Surrogate-model predictions

crystal, theory, remark, interfacial work of separation [J m-2]
PdCu3(111) (Pm-3m)/thallium antimony telluride (0001) (R-3m) junction, ML-predicted r2SCAN+rVV10, this method failed a lab check: work of separation, 0.86
Fm-3m Ir(100) on R-3 CaSnO3(01-12), ML-predicted r2SCAN+rVV10, this method failed a lab check: work of separation, 1.85
LiPb(11-20) (R-3m)/strontium cyanamide (01-12) (R-3m) junction, ML-predicted r2SCAN+rVV10, this method failed a lab check: work of separation, 0.54
lithium phosphide (0001) (P63/mmc)/calcium chromate (100) (I41/amd) junction, ML-predicted r2SCAN+rVV10, -, 0.76